Estimated by a model fitted to DFT

We ran ML-predicted r²SCAN+rVV10 on orthorhombic ruthenium diantimonide (110) with a trigonal zirconium diselenide (0001) overlayer and found that its interfacial work of separation is 0.36 J m-2. We ran ML-predicted r²SCAN+rVV10 on CsCl-type ErMg(100) with a bcc cesium(110) overlayer and found that its interfacial work of separation is 0.59 J m-2. We ran ML-predicted r²SCAN+rVV10 on C2/m TaAs2(20-1) on P63/mmc InGaO3(10-12) (remark: this method failed a lab check: work of separation) and found that its interfacial work of separation is 1.83 J m-2. When Zn(0001) on GeO2(101) (rutile structure) is calculated with ML-predicted r²SCAN+rVV10 (remark: this method failed a lab check: a work of adhesion's change between two substrates), the interfacial work of separation is 1.03 J m-2. When tetragonal cadmium tin arsenide (100) with a cubic iridium(100) overlayer is calculated with ML-predicted r²SCAN+rVV10 (remark: this method failed a lab check: work of separation), the interfacial work of separation is 3.23 J m-2. We ran ML-predicted r²SCAN+rVV10 on orthorhombic barium carbonate (001) with a cubic ceria(110) overlayer and found that its interfacial work of separation is 1.07 J m-2. When P6/mmm YSi2(11-20) on P42/mnm TaO2(110) is calculated with ML-predicted r²SCAN+rVV10, the interfacial work of separation is 1.47 J m-2. When hexagonal magnesium(101̄1) with an orthorhombic V₆Si₅(010) overlayer is calculated with ML-predicted r²SCAN+rVV10, the interfacial work of separation is 2.31 J m-2.